Estimates, from a fitted model

Columns: ML-estimated hardness [gigapascals]; ML-estimated incompressibility [gigapascals]; ML-estimated volume per atom [Å³/atom]
Ge3Sb4 is 2.74, 42, 27.7
Cd(FeGe)2 is 4.86, 100, 15.52
Ca0.931Cd2.031Au0.03Ga0.008 is 2.30, 44, 25.3
LiInMnGe is 2.86, 64, 16.71
ScPd5 is 2.92, 170, 15.81
Ag0.05As1.8Bi0.1Te2.9 is 1.09, 35, 28.8
Ca3Ge4 is 3.66, 53, 24.1
Ta0.12Dy0.88 is 0.81, 46, 29.7
GdCo6Al4 is 7.9, 140, 13.52
Pd0.96Pt0.02Bi1.02Ag0.03Se0.94S0.018Te0.002 is 2.77, 80, 22.3
Ag3As0.26Sb0.74S3 is 1.05, 28, 21.8
B3N is 29.6, 180, 7.70
NdNiPb is 3.33, 80, 22.2
Ba3TlGa7Si3Se20 is 3.79, 38, 26.3
ErAl4 is 3.40, 79, 19.21
VN0.0526C0.8234 is 19.7, 260, 9.67
BaBi2Se2Te2 is 0.86, 34, 33.1
EuSmAgSe3 is 1.65, 50, 25.8
Fe3Cu4Si is 4.98, 140, 11.89
AlBAs is 9.0, 90, 15.42
V0.75Cr0.25 is 3.72, 180, 13.28
YNbTiRuZr is 4.20, 110, 20.0
Co0.88Cr1.12FeGe is 6.5, 190, 11.89
CrMnFeVPd is 4.22, 140, 13.32